Machine-learning estimates, not calculations

At the ML-HSE06 level, Cr at an interstitial site next to H at an interstitial site in polar orthorhombic HfO₂ [Pca2₁] shows an Eb (Crᵢ••• + Hᵢ• ⇌ (Crᵢ-Hᵢ)••••, > 0 is attractive) of -0.39 eV.